Approximate values from a learned model for real and hypothetical materials (not calculations):

compound	space group	case	method	ionization energy [eV]
SrSiTeO6	P-31c	(0001) face, from the bulk band edges	ML-r²SCAN	4.4
barium titanium sulfide Ba2TiS4	Pnma	(201) face, from the bulk band edges	ML-r2SCAN+rVV10	5.4